Output of a DFT surrogate for materials that may not exist (not calculations).

* vlasovite (Na2ZrSi4O11) (#15): ML-r²SCAN CBM effective mass 0.70 m₀
* ScGaSn2S5 (#12): ML-r2SCAN+rVV10 mh 0.59 m₀
* YCu5V2O12 (#47): ML-r²SCAN estimated band-gap energy 0.00 eV
* Ba2AgRhO6 (#87): ML-r²SCAN ħω_p 1.83 eV
* Al28In4SbN31 (Pmn21): ML-r²SCAN estimated band-gap energy 1.45 eV
* film of Au3In on SiGe (110): ML-r²SCAN interfacial energy γ 0.51 J m⁻²
* tungsten (110)/zinc oxide (10−10): ML-r2SCAN+rVV10 with HSE06 band edges barrier height ΦBn -0.18 eV
* GaAlSe3 (#4): ML-HSE06 estimated band-gap energy 2.62 eV
* V2Co3P (#227): ML-r²SCAN estimated band-gap energy 0.00 eV
* AlxGa1−xSb (x = 0.125)/In0.5625Ga0.4375As0.6875Sb0.3125 heterojunction, strained to InP (001): ML-HSE06+SOC (remark: this method failed a lab check) barrier height for electrons going from Al0.125Ga0.875Sb to In0.5625Ga0.4375As0.6875Sb0.3125 -0.79 eV
* CsCu3O2(10-10) surface (#164), from the bulk band edges: ML-r²SCAN ionization energy 2.90 eV
* Mn3Pt7 (C2/m), (30-1) surface: ML-r²SCAN specific surface energy 1.90 J m⁻²
* film of ScCu2Ga on zinc telluride (001): ML-r²SCAN interfacial energy γ -0.02 J m⁻²
* CaO2 (#33), at 300 K: ML-r²SCAN lattice thermal conductivity without isotope scattering 8.0 W/(m K)
* Pt3AuGa (#62): ML-r²SCAN G-modulus 46.6 GPa
* Nb2IrTi3 (P1): ML-r²SCAN estimated band-gap energy 0.00 eV